Estimates from a network trained on simulations for materials that may not exist

According to ML-r2SCAN+U, AlCoO$_3$ (space group R$\bar{3}$) (at a temperature of 300 K) has a lattice thermal conductivity (k$_L$) of 41 W/mK.
According to ML-r2SCAN+U, Sr2Zn(BS3)2 (space group C2/m) (at 300 K) has a lattice thermal conductivity (k$_L$) of 1.1 W/mK.
According to ML-r2SCAN meta-GGA, In$_2$Cu$_2$O$_7$ (space group Fd$\bar{3}$m) (at a temperature of 300 K) has a lattice thermal conductivity (k$_L$) of 3.4 W/mK.
At the ML-r2SCAN+U level, MnCoSeO$_3$ (space group Cm) (at a temperature of 300 K) shows a lattice thermal conductivity (k$_L$) of 5 W/mK.
At the ML-r2SCAN+rVV10 level, Mg$_7$CdHgTe$_4$S$_5$ (space group Cmm2) (at a temperature of 300 K) shows a lattice thermal conductivity (k$_L$) of 2.4 W/mK.
According to ML-r2SCAN meta-GGA, KCdZn$_2$(BO$_3$)$_2$F (space group P$\bar{3}$1c) (at a temperature of 300 K) has a lattice thermal conductivity (k$_L$) of 1.7 W/mK.
At the ML-r2SCAN meta-GGA level, BrZnKF6 (space group P-1) (at 300 K) shows a lattice thermal conductivity (k$_L$) of 1.2 W/mK.
According to ML-r2SCAN+U, LiPuO$_2$(PO$_4$) (space group P$\bar{1}$) (at a temperature of 300 K) has a lattice thermal conductivity (k$_L$) of 2.4 W/mK.